Compound & Space group & System & Method & Remark & Result \\
\hline
TiGa$_{6}$SiGe$_{2}$P (131) & Cmcm & - & ML-r2SCAN meta-GGA & - & work function 4.44 eV \\
a-SiO$_{2}$/a-HfO$_{2}$ interface with Eu–U oxide interlayer (cation ratio 75:25) & - & - & ML-r2SCAN meta-GGA & a learned potential made the glass; this method failed a lab check; the HfO2 is largely crystalline & threshold shift -0.301 V \\
Cs$_{2}$Ge$_{2}$Se$_{5}$ (11$\bar{1}$) & C2/c & from the bulk band edges & ML-r2SCAN+rVV10 & - & ionization potential 4.92 eV \\
Bi$_{2}$Te$_{2}$Se(0001)/InGaSb$_{2}$(100) [zincblende (110)] stack & - & - & ML-r2SCAN+rVV10 with HSE06 band edges & - & valence offset (film less substrate) -0.90 eV \\
V2Cr2TeO9 & I222 & - & ML-r2SCAN+U & - & mean electron effective mass 4.8 electron masses \\
In$_{3}$Cu$_{10}$Sn$_{3}$Pd$_{5}$ & P4/mmm & - & ML-DFT (PBEsol) & - & resistivity at 300 K 9.6 μΩ cm \\
Mo$_{4}$Ir & R$\bar{3}$m & - & ML-r2SCAN meta-GGA & - & shear modulus 123 GPa \\
Rb$_{2}$MgZn$_{5}$CuP$_{5}$ & P$\bar{1}$ & - & ML-r2SCAN+rVV10 & - & mean lattice thermal conductivity with one isotope of each element at 300 K by the Boltzmann equation in r2SCAN 1.76 W/(m K) \\
Bi(0001) on top of fluorite-structured CdF$_{2}$(111) & - & - & ML-r2SCAN+rVV10 with HSE06 band edges & - & electron barrier 0.45 eV \\
calcium metal (11$\bar{2}$6) & R$\bar{3}$m & - & ML-r2SCAN+D4 & - & surface energy 0.56 J/m² \\
Mg16Ta12Al3Ga9 & Imm2 & - & ML-r2SCAN meta-GGA & - & estimated band gap 0.00 eV \\
amorphous O80H20 at 2.670 g/cm³ & - & - & ML-r2SCAN+rVV10 & a learned potential made the glass & Young's modulus 211 GPa \\
Sn$_{0.8}$Si$_{0.12}$Ga$_{0.08}$O$_{1.96}$ glass & - & - & ML-r2SCAN+rVV10 & a learned potential made the glass & formation energy -1.88 eV/atom \\
Au$_{2}$SbSe & P6$_{3}$/mmc & interstitial Se diffusion, path: the easiest & ML-r2SCAN on a learned potential's paths & - & migration barrier 0.32 eV \\
crystalline Zr$_{3}$ScC$_{4}$/a-ZrO$_{2}$ stack & - & - & ML-r2SCAN meta-GGA & a learned potential made the glass & unrelaxed work of separation 4.04 J/m² \\
Cs$_{4}$IrH$_{6}$ (12$\bar{3}$2) & R$\bar{3}$c & - & ML-r2SCAN meta-GGA & - & surface energy 0.16 J/m² \\